Estimates for ideal, clean interfaces

ML-r2SCAN+rVV10 run on Pm-3m PbTiO3(100) on P4/nmm PbClF(001) finished: ideal work of separation = 0.84 J m-2
ML-r2SCAN+rVV10 run on HgF₂ (111) deposited on ThO₂ (111) finished: ideal work of separation = 1.9 J m-2
ML-r2SCAN+rVV10 run on Nb₂GaC (0001) deposited on Ge (111) (remark: this method failed a lab check: work of separation) finished: ideal work of separation = 3.37 J m-2
ML-r2SCAN+rVV10 run on AlP (111)A deposited on GaGeTe (0001) finished: ideal work of separation = 0.43 J m-2